Estimated by a model fitted to DFT

4H-SiC, Lu_Si substitutional defect next to the C-on-Si substitution; ML-predicted HSE06 (remark: shallow levels aren't counted); energy of the 0/-1 transition above the valence band top 1.27 eV
ZrO2, Sb interstitial [+3], tetragonal; estimated r2SCAN; kinetic barrier to long-range diffusion 1.87 eV
diamond cubic Si, Al_Si-Sc_Si complex; estimated HSE06 (remark: shallow levels aren't counted); (0/-1) level measured from the valence band maximum 0.77 eV
beta-Si3N4, C_Si-Re_Si pair; ML-HSE06; fixed-charge binding energy for C_Si(0) + Re_Si(+1) → C_Si–Re_Si(+1) 0.66 eV
alpha-Al2O3 in R-3c, In_Al substitution paired with a Cu atom at an interstitial site; ML-predicted HSE06; binding energy evaluated at mid-gap 0.15 eV
zinc-blende ZnS in F-43m, nearest-neighbor pair of a F_i interstitial and Mn substituting for Zn; ML-HSE06; binding energy in the neutral charge state 0.96 eV
zinc-blende GaSb, +1 state of Ni_Ga with a neighbouring V_Ga; surrogate HSE06; kinetic barrier to long-range diffusion 1.42 eV
germanium, C on Ge's site next to F on Ge's site; estimated HSE06 (remark: shallow levels aren't counted); position of the -2/-3 level above the VBM 0.75 eV
zinc-blende GaAs, Cr interstitial directly beside an extra F atom between lattice sites; estimated HSE06 (remark: shallow levels aren't counted); 0/-1 ionization level above the VBM 1.3 eV
Hf0.5Zr0.5O2 in hafnia's polar orthorhombic form, with Hf and Zr in alternate (001) planes, K on Hf's site next to interstitial N; ML-HSE06 (remark: shallow levels aren't counted); thermodynamic +2/0 level above the valence band 1.43 eV
bulk 2H-WS2, carbon at a sulfur site next to a titanium atom occupying a tungsten site; ML-predicted HSE06; binding energy (positive if they attract) (Fermi level at the conduction band's bottom) -1.15 eV
rhombohedral LaAlO3 in R-3c, substitutional carbon on the aluminum sublattice paired with carbon in place of one lanthanum atom; ML-estimated HSE06; energy released by the reaction C_Al(+2) + C_La(+2) → C_Al–C_La(+4) 1.3 eV
diamond, Ag on the C sublattice paired with interstitial Cr at nearest-neighbour distance; ML-HSE06; energy gain upon Ag_C(-2) + Cr_i(+1) → Ag_C–Cr_i(-1) 5.39 eV
wurtzite ZnO, Ga_O-V_Zn complex; ML-predicted HSE06 (remark: shallow levels aren't counted); transition level above valence band (+1/0) 1.95 eV
monoclinic HfO2, complex of a vacancy left by a missing O atom and an interstitial Cu atom at nearest-neighbour separation; ML-predicted HSE06; binding energy (positive if they attract) (v_O(-1) + Cu_i(-1) → v_O–Cu_i(-2)) 1.42 eV
ZnSe in F-43m, interstitial zirconium diffusion, zinc-blende, charge +2; estimated HSE06; diffusion barrier 1.4 eV
GeO2 in P3121, interstitial Co atoms in charge state +3, α-quartz; ML-predicted r2SCAN; hopping barrier for long-range diffusion 0.45 eV
hafnon (HfSiO4), nearest-neighbor pair of Ga in place of one Si atom and an As_Hf substitution; surrogate HSE06; fixed-charge binding energy (q = +1) 0.61 eV
wurtzite GaN, single K interstitial immediately neighbouring W substituting for Ga; ML-HSE06; binding energy (positive if they attract) (Fermi level at mid-gap) -0.56 eV
zinc-blende AlAs in F-43m, single Mg atom replacing Al and the As vacancy side by side; ML-estimated HSE06; binding energy for all-neutral constituents 2.49 eV
beta-Ga2O3 in C2/m, Sc replacing a Ga atom beside Fe in place of one Ga atom; ML-estimated HSE06; binding energy of the pair in charge state -1 0.08 eV
La2O3, Bi_int in charge state +3, hexagonal; ML-HSE06; long-range migration barrier 1.3 eV
CdTe, interstitially diffusing Br in charge state -1, zinc-blende; estimated r2SCAN; energy barrier for diffusion (excluding formation) 0.82 eV
Ni in Fm-3m, N hopping via vacancies, fcc, on Ni's site, paired with a vacancy of Ni; ML-estimated r2SCAN; long-range migration barrier 1.25 eV